Estimated by a model fitted to DFT

[surrogate HSE06] 4H-SiC, substitutional sulfur impurity at the silicon site paired with a substitutional sulfur impurity at the silicon site: binding energy Eb (neutral defects, positive means attraction) = 0.99 eV